A fitted model's guesses for materials that may not exist (not calculations)

At the ML-r2SCAN+rVV10 level, amorphous Ge₁₃Sb₈Te₇₅Se₄ (remark: a learned potential made the glass) shows a formation energy E_f of 0.06 eV per atom.

According to ML-r2SCAN+rVV10, amorphous AlHfZrON (20.4 at.% Al, 13 at.% Hf, 5.9 at.% Zr, 45.5 at.% O and 15.2 at.% N) (remark: a learned potential made the glass) has a formation energy E_f of -2.93 eV per atom.